# Machine-learning estimates for real and hypothetical materials (not first-principles results)

According to ML-r2SCAN+rVV10, triclinic C9H14CdBr3SnO10 (space group P-1, no. 2) has an effective mass of a hole (m*_h) of 7.3 m_0.

According to an ML model of the study of a defect (r2SCAN, against HSE06's band edges), interstitial In in CaIn2O4 (space group Pnma) (remark: further charges may be stable) has a formation energy of the defect with the Fermi level at mid-gap, under growth conditions that favour it of 2.32 eV.

At the ML-r²SCAN level, rhombohedral C2 Li2 Mg1 O6 (space group R-3m, no. 166) shows a high-frequency dielectric constant of 2.54.

According to ML-r²SCAN, W in the Pt matrix (T = 600 K) has a grain boundary segregation free energy of -0.03 eV.

According to ML-r²SCAN, tetragonal Ag1 Hg3 Y4 (space group I4/mmm, no. 139) has a Drude plasma energy ħΩ_p of 3.71 eV.

According to ML-r²SCAN, amorphous tantalum-tungsten (71 at.% Ta and 29 at.% W) (remark: a learned potential made the glass; the modulus is about 15% above a fully relaxed glass's) has a modulus of elasticity of 160 GPa.

According to ML-r²SCAN, tetragonal Ba1 Mn1 Si1 (space group P4/nmm, no. 129) has a rigidity modulus of 22.5 GPa.

At the ML-r2SCAN+rVV10 with HSE06 band edges level, the Ba2ZnAs2(010)/GaP(110) interface shows a valence-band offset (Ba2ZnAs2 minus GaP) of 0.74 eV.

At the ML-r²SCAN level, the (210) surface plane of cubic Ga1 Pd1 (space group P213, no. 198) shows a work function of 4.59 eV.

According to ML-r2SCAN+rVV10 with HSE06 band edges, the Ir3Ge7(110)/AgGaS2(110) contact (remark: this method failed a lab check) has an n-SBH of 0.91 eV.

At the ML-r2SCAN+rVV10 with HSE06 band edges level, Pnma SrHfO3(001) on I4/mmm Sr4As2O(001) shows a valence-band offset (SrHfO3 minus Sr4As2O) of -3.36 eV.

At the ML-HSE06, on the structure from r2SCANh level, tetragonal In2 N4 Si1 Zn1 (space group I-42m, no. 121) shows a high-frequency dielectric constant (HSE06) of 5.51.

According to ML-r2SCAN+rVV10, the Fe3C(110)/SnO2(100) interface (remark: this method failed a lab check) has a work of separation per unit area of 2.40 J/m^2.

According to ML-r²SCAN, Sc2YCu6 (space group R-3m) has an estimated bandgap of 0.00 eV.

At the ML-r²SCAN level, Sb in the Ag matrix (T = 400 K) shows a grain boundary segregation free energy of -0.20 eV.

According to ML-r2SCAN+rVV10, rhombohedral Cd2 Cl6 F12 Hg1 Na12 (space group R3m, no. 160) has an effective mass of a hole (m*_h) of 4.5 m_0.

At the ML-r²SCAN level, the Ag–Ga exchange defect in tetragonal Ag1 Ga1 Se2 (space group I-42d, no. 122) (charge: 0) shows a total energy change on exchanging the positions of two nearby atoms of 1.46 eV.

At the ML-r²SCAN level, Sr3Zn4In2Ga3 (space group Pnma) shows an estimated bandgap of 0.00 eV.

According to ML-r2SCAN with HSE06 band edges, a VPt/c-BN(110) Schottky junction (remark: this method failed a lab check) has an n-SBH of 3.21 eV.

According to ML-r2SCAN+rVV10 with HSE06 band edges, K on S's site in AgIn2PS2 (space group I-4m2) (remark: further charges may be stable) has an ε(+/0) − E_v of 0.91 eV.

At the ML-r2SCAN+rVV10 level, monolayer HfS2/Mg(10-10) shows a W_ad (unrelaxed) of 0.83 J/m^2.

According to ML-r²SCAN, a neutral S vacancy in Sc3AsS3 (space group P41) (S-rich) has a formation enthalpy of 3.93 eV.

At the ML-r2SCAN+rVV10 level, amorphous Al-Ti-Zr-O (cation ratio Al:Ti:Zr = 71:22:7) (remark: a learned potential made the glass) shows a formation energy per atom (E_form) of -3.28 eV/atom.

At the ML-r2SCAN+U+rVV10 level, the (100) surface of Na3TaNb2Mo6O24 (space group Pc) shows an ionization potential of 4.94 eV.

At the ML-HSE06 level, the (110) surface plane of orthorhombic Al1 Cs1 Na2 O3 (space group Pnma, no. 62) (from the bulk band edges) shows an ionization potential of 3.82 eV.

According to ML-HSE06, the (100) surface plane of orthorhombic Ac3 Ga1 O1 S5 (space group Pnma, no. 62) (from the bulk band edges) has an ionization potential of 6.34 eV.

According to ML-r²SCAN, BeAu on InP(001) has a specific interfacial energy of 0.66 J/m^2.

At the ML-r2SCAN with HSE06 band edges level, V3Pd on H-terminated diamond(001) (remark: this method failed a lab check) shows an n-SBH of 4.60 eV.

At the ML-r²SCAN level, monoclinic Ca3 Ga8 Ni2 Y2 Zr3 (space group C2/m, no. 12) shows an estimated bandgap of 0.00 eV.

According to ML-r2SCAN+rVV10, amorphous Hf-Sr-Al-O (cation ratio Hf:Sr:Al = 54:40:6) (remark: a learned potential made the glass) has a density ρ of 6.93 g cm⁻³.

According to ML-r²SCAN, a Zr2Pd/AlGaN2(10-10) Schottky junction has a specific interfacial energy of -0.58 J/m^2.

At the ML-r2SCAN+U level, monoclinic Bi1 Co3 Mo6 O21 Sr6 (space group C2, no. 5) shows a m_e* of 5.2 m_0.